Estimated by a model fitted to DFT

β-Ga₂O₃, W-vacancy pair (W_Ga–Vac_Ga) by surrogate hybrid DFT (HSE06) -> pairing energy (isolated defects minus complex) for W_Ga²⁺ + Vac_Ga³⁻ ⇌ (W_Ga-Vac_Ga)⁻ 2.77 eV
zinc blende AlAs (F4̄3m), Cl-vacancy pair (Cl_As–Vac_As) by surrogate hybrid DFT (HSE06) -> pairing energy (isolated defects minus complex) for Cl_As⁺ + Vac_As⁻ ⇌ (Cl_As-Vac_As)⁰ 1.07 eV
4H-CSi (P6₃mc), Si-vacancy pair (Si_C–Vac_Si) by surrogate hybrid DFT (HSE06) -> pairing energy (isolated defects minus complex) for Si_C⁺ + Vac_Si⁰ + h⁺ ⇌ (Si_C-Vac_Si)²⁺ 3.52 eV
2H-WS2 (P63/mmc), Hf on W's site next to Ti on W's site by ML-hybrid DFT (HSE06) -> pairing energy (isolated defects minus complex) for Hf_W⁰ + Ti_W⁻ ⇌ (Hf_W-Ti_W)⁻ 0.26 eV
beta-N₄Si₃ (P6₃/m), Sn-vacancy pair (Sn_Si–Vac_N) by ML-hybrid DFT (HSE06) -> pairing energy (isolated defects minus complex) for E_F = E_v + E_g/2 2.13 eV
cubic InP (F4̄3m), S-Ta pair (S_P–Ta_In) by ML-hybrid DFT (HSE06) -> pairing energy (isolated defects minus complex) for p-type limit, E_F = E_v -0.97 eV
monoclinic ZrO2 (P21/c), Ag on Zr's site next to W on Zr's site by estimated hybrid DFT (HSE06) -> pairing energy (isolated defects minus complex) for Ag_Zr³⁻ + W_Zr⁺ ⇌ (Ag_Zr-W_Zr)²⁻ 0.89 eV
corundum (Al₂O₃), vacancy-K pair (Vac_Al–Kᵢ) by estimated hybrid DFT (HSE06) -> pairing energy (isolated defects minus complex) for Vac_Al⁻ + Kᵢ⁺ ⇌ (Vac_Al-Kᵢ)⁰ 2.47 eV
α-quartz O₂Si (P3₂21), P-Be pair (P_Si–Beᵢ) by ML-predicted hybrid DFT (HSE06) -> pairing energy (isolated defects minus complex) for P_Si⁺ + Beᵢ⁰ ⇌ (P_Si-Beᵢ)⁺ 2.22 eV
zircon (O₄SiZr), Be-N pair (Be_Zr–N_O) by estimated hybrid DFT (HSE06) -> pairing energy (isolated defects minus complex) for Be_Zr²⁻ + N_O⁺ ⇌ (Be_Zr-N_O)⁻ 1.78 eV
Ge-I, As-Fe pair (As_Ge–Feᵢ) by ML-hybrid DFT (HSE06) -> pairing energy (isolated defects minus complex) for As_Ge⁺ + Feᵢ⁺ ⇌ (As_Ge-Feᵢ)²⁺ -0.28 eV
rhombohedral LaAlO3 (R-3c), Ca on La's site next to Ti on La's site by ML-predicted hybrid DFT (HSE06) -> pairing energy (isolated defects minus complex) for Ca_La⁰ + Ti_La²⁺ ⇌ (Ca_La-Ti_La)²⁺ 0.21 eV
ordered Hf₀.₅Zr₀.₅O₂ (Pc), Ti-Zn pair (Ti_Hf–Zn_Hf), modeled as an ordered alloy by ML-estimated hybrid DFT (HSE06) -> pairing energy (isolated defects minus complex) for Ti_Hf²⁺ + Zn_Hf⁺ ⇌ (Ti_Hf-Zn_Hf)³⁺ 0.24 eV
rutile O₂Sn, Ga-Si pair (Ga_Sn–Si_O) by ML-hybrid DFT (HSE06) -> pairing energy (isolated defects minus complex) for Ga_Sn⁻ + Si_O⁴⁺ ⇌ (Ga_Sn-Si_O)³⁺ 3.16 eV
C-type O₃Y₂, Na-O pair (Na_Y–O_Y) by estimated hybrid DFT (HSE06) -> pairing energy (isolated defects minus complex) for n-type limit, E_F = E_c -1.81 eV
zinc blende CdTe (F4̄3m), Ge-Be pair (Ge_Cd–Beᵢ) by surrogate hybrid DFT (HSE06) -> pairing energy (isolated defects minus complex) for Ge_Cd⁰ + Beᵢ²⁺ ⇌ (Ge_Cd-Beᵢ)²⁺ 0.59 eV
c-AsB, F-vacancy pair (F_As–Vac_As) by surrogate hybrid DFT (HSE06) -> pairing energy (isolated defects minus complex) for p-type limit, E_F = E_v 0.09 eV
alpha-OSn (P4/nmm), C-Ga pair (C_O–Ga_Sn) by surrogate hybrid DFT (HSE06) -> pairing energy (isolated defects minus complex) for C_O⁰ + Ga_Sn⁻ ⇌ (C_O-Ga_Sn)⁻ 0.26 eV
α-BeO, F-C pair (F_O–Cᵢ) by estimated hybrid DFT (HSE06) -> pairing energy (isolated defects minus complex) for F_O⁺ + Cᵢ⁻ ⇌ (F_O-Cᵢ)⁰ 2.39 eV
A-type La₂O₃, S-Si pair (S_O–Si_La) by ML-estimated hybrid DFT (HSE06) -> pairing energy (isolated defects minus complex) for S_O⁴⁺ + Si_La⁺ ⇌ (S_O-Si_La)⁵⁺ 1.42 eV
Si2N2O (Cmc21), Hf on Si's site next to P on N's site by ML-predicted hybrid DFT (HSE06) -> pairing energy (isolated defects minus complex) for Hf_Si⁰ + P_N⁺ ⇌ (Hf_Si-P_N)⁺ 0.34 eV
o-HfO₂ (Pca2₁), Sr-W pair (Sr_Hf–W_Hf) by ML-estimated hybrid DFT (HSE06) -> pairing energy (isolated defects minus complex) for Sr_Hf²⁻ + W_Hf⁰ ⇌ (Sr_Hf-W_Hf)²⁻ 0.16 eV
CuAu-I ordered In₀.₅Ga₀.₅As (P4̄m2), Lu-Ni pair (Lu_Ga–Ni_Ga), modeled as an ordered alloy by ML-hybrid DFT (HSE06) -> pairing energy (isolated defects minus complex) for neutral defects -0.01 eV
2H-Se₂W, Ag-Cr pair (Ag_W–Crᵢ) by ML-predicted hybrid DFT (HSE06) -> pairing energy (isolated defects minus complex) for Ag_W⁻ + Crᵢ²⁺ ⇌ (Ag_W-Crᵢ)⁺ 1.46 eV
wurtzite GaN (P63mc), vacancy of N next to interstitial Be by ML-estimated hybrid DFT (HSE06) -> pairing energy (isolated defects minus complex) for p-type limit, E_F = E_v -1.34 eV
c-Si, Li-Si pair (Liᵢ–Siᵢ) by ML-hybrid DFT (HSE06) -> pairing energy (isolated defects minus complex) for Liᵢ⁺ + Siᵢ²⁺ ⇌ (Liᵢ-Siᵢ)³⁺ -0.4 eV
zinc-blende GaAs (F-43m), Al on Ga's site next to W on Ga's site by ML-predicted hybrid DFT (HSE06) -> pairing energy (isolated defects minus complex) for Al_Ga⁰ + W_Ga⁰ ⇌ (Al_Ga-W_Ga)⁰ 0.05 eV
C (Fd-3m), Ge on C's site next to La on C's site by ML-predicted hybrid DFT (HSE06) -> pairing energy (isolated defects minus complex) for neutral defects 0.08 eV
rutile GeO2 (P42/mnm), Al on Ge's site next to interstitial Na by surrogate hybrid DFT (HSE06) -> pairing energy (isolated defects minus complex) for Al_Ge⁻ + Naᵢ⁺ ⇌ (Al_Ge-Naᵢ)⁰ 0.53 eV
MgO (Fm3̄m), La-Sc pair (La_Mg–Sc_Mg) by estimated hybrid DFT (HSE06) -> pairing energy (isolated defects minus complex) for La_Mg⁺ + Sc_Mg⁺ ⇌ (La_Mg-Sc_Mg)²⁺ -0.42 eV
zinc-blende ZnS (F-43m), Al on Zn's site next to Li on Zn's site by surrogate hybrid DFT (HSE06) -> pairing energy (isolated defects minus complex) for n-type limit, E_F = E_c 0.49 eV
2H-MoS2 (P63/mmc), Be on Mo's site next to P on S's site by ML-estimated hybrid DFT (HSE06) -> pairing energy (isolated defects minus complex) for p-type limit, E_F = E_v 1.38 eV